Read every value below as a machine-learned estimate of what the stated method would give, not as a calculation or measurement. Some random noise has been added.

For the Sb(O)-Zn(i) complex in monoclinic zirconia (P21/c), surrogate HSE06 gives the binding energy (positive if they attract) (between neutral defects) as about 1.97 eV.
Property: binding energy; system: bismuth at a site normally held by S as a nearest neighbour of one chlorine atom adsorbed on the sheet in single-layer MoS<sub>2</sub> (remark: all defects neutral); surrogate HSE06 value: 1.2 eV.
At the surrogate HSE06 level, the binding energy of the complex for neutral pair from neutral constituents (energy released on pairing) for the Y-N pair (Y_C–N_i) in cubic diamond (C) is about 3.11 eV.
The surrogate HSE06 result for the binding energy (positive if they attract) (between neutral defects) of a Ti_{Ga}-S_{P} pair in zincblende GaP (F-43m) is 0.7 eV.
If you need the E$_b$ (neutral defects, positive if bound) for substitutional Se on the N site neighboring substitutional Au on the Al site (SeN–AuAl) in 2H-aluminum nitride, surrogate HSE06 gives 4.9 eV.
For an extra oxygen atom on the monolayer immediately neighbouring one sulfur atom in place of a host Mo atom in single-layer MoTe<sub>2</sub>, the surrogate HSE06 neutral-pair binding energy is about 0.3 eV.
[surrogate HSE06] The pairing energy (neutral pair from neutral constituents, positive means attraction) for a pair made of substitutional hydrogen on the oxygen site and a lithium interstitial defect in θ-aluminium oxide is 2.2 eV.
In the surrogate HSE06 description of N on O's site next to S on O's site in monoclinic HfO2 (P21/c), the complex binding energy (neutral defects, energy released on pairing) is 0.1 eV.
At the surrogate HSE06 level, the Eb for neutral defects (positive if bound) for C replacing N neighboring a Mo interstitial in wurtzite gallium mononitride (P6₃mc) is 3.8 eV.
The surrogate HSE06 functional places the binding energy (positive if they attract) (between neutral defects) for a complex of Sc in an interstitial position and S in an interstitial position (Sc_i–S_i) in Mg1 O1 at 9.25 eV.
Checked the surrogate HSE06 binding energy E$_{b}$ for neutral pair from neutral constituents (energy released on pairing) for the (Ru$_{\mathrm{i}}$–V$_{\mathrm{Si}}$) defect complex in 4H-silicon carbide and got 9.2 eV.
The binding energy (positive if they attract) (between neutral defects) obtained with surrogate HSE06 for Br on As's site next to Cl on As's site in B3 AlAs is -0.06 eV.
With the surrogate HSE06 functional, the pair binding energy (neutral defects, isolated defects minus complex) for a pair made of a Cu-for-La substitution and an O-site vacancy (CuLa–VO) in rhombohedral AlLaO3 works out to 5.27 eV.
As for a vacancy of P next to interstitial Sc in zinc-blende InP (F-43m), the pairing energy (positive = bound) for neutral defects with surrogate HSE06 comes out at 1.7 eV.
